# Surrogate-model predictions for materials that may not exist (not calculations)

Compound	Symmetry	Case	Functional	Remark	Result
Sr4SbAsO	I4mm, No. 107	Li_Sr defect	ML-DD-RSH-CAM	further charges may be stable	transition level ε(0/−) measured from the VBM 0.09 eV
Si25Ge5Pd9Rh6	Imm2	-	ML-DFT (r2SCAN)	-	heat of formation -0.34 eV/atom
β-Ga1.25Al0.75O3/β-Ga1.75In0.25O3 heterojunction (substrate: β-Al0.5Ga1.5O3(001))	-	-	an ML model of a dielectric-dependent hybrid+SOC	this method failed a lab check	hole barrier from the first layer into the second layer -0.10 eV
SiO2/HfO2 (amorphous, oxide dipole layer with Pb/Ta = 75/25)	-	-	ML-DFT (r2SCAN)	a learned potential made the glass; this method failed a lab check; the HfO2 is largely crystalline	threshold voltage shift ΔVth -0.729 V
SrNi8Fe4	I4/mmm	-	ML-DFT (r2SCAN)	-	bulk modulus 144 GPa
P	Cmce, No. 64	Ba as a dilute alloying solute	ML-r2SCAN+rVV10	-	solution energy relative to the elemental solute 0.03 eV
ScCuAg	I4mm, No. 107	-	ML-DFT (r2SCAN)	-	bulk modulus 105 GPa
Zn0.6875Mg0.3125O/GaN heterojunction (substrate: AlN(10−10))	-	-	ML-HSE06+SOC	this method failed a lab check	electron barrier from the first layer into the second layer 0.00 eV
(120)-oriented PbVO3Br surface	Pnma, No. 62	from the bulk band edges	ML-hybrid DFT (HSE06)	-	VBM depth below vacuum 7.84 eV
ordered Ba4As2Se0.5S0.5	P-1, No. 2	-	ML-r2SCAN+rVV10	-	shear modulus of elasticity 14.4 GPa
Sc2Si2O7	Fd-3m, No. 227	neutral Vac_O defect, O-rich	ML-DFT (r2SCAN)	-	E_f 6.37 eV
Rb2BeBr4	P21	-	ML-r2SCAN and r2SCAN+rVV10	-	high-frequency dielectric constant ε∞ 2.73
HfV2C	P-4m2	-	ML-DFT (r2SCAN)	-	heat of formation -0.41 eV/atom
NaSCN	Pnma, No. 62	-	ML-DFT (r2SCAN)	-	static dielectric constant κ 4.91
a-BAlOxNy (B:Al = 58:42, O:N = 25:75)	-	-	ML-r2SCAN+rVV10	a learned potential made the glass	mass density ρm 2.67 g/cm³
(100)-oriented Zr2P2O7 surface	C2/c, No. 15	-	ML-r2SCAN+rVV10	-	VBM depth below vacuum 6.11 eV
Ni deposited on 4H-SiC(0001)	-	-	ML-r2SCAN with HSE06 band edges	this method failed a lab check	n-type barrier height 1.68 eV
Zr3InC2 MAX phase	-	neutral Vac_C defect, C-rich	ML-DFT (r2SCAN)	-	E_f 3.09 eV
bcc Cs(110) grown on hexagonal AlN(10-10)	-	-	ML-r2SCAN+rVV10	this method failed a lab check	work of separation 0.57 J/m2
ordered HfSn0.5Ge0.5S2	P42/nmc, No. 137	-	ML-hybrid DFT (HSE06)	-	estimated band gap 0.00 eV
a-La0.95Al0.05O1.5	-	-	ML-r2SCAN with HSE06's shift	a learned potential made the glass; this method failed a lab check	estimated Tauc gap 4.91 eV
ZrTa3B4	Pmm2, No. 25	neutral Vac_B defect, B-rich	ML-DFT (r2SCAN)	-	E_f 2.62 eV
(310)-oriented Sr2CdAsP surface	Cmc21, No. 36	-	ML-r2SCAN+rVV10	-	VBM depth below vacuum 3.43 eV
Sr16Sn7TeO32	P2/m, No. 10	N_O defect	ML-r2SCAN with HSE06 band edges	further charges may be stable	transition level ε(0/−) measured from the VBM 0.83 eV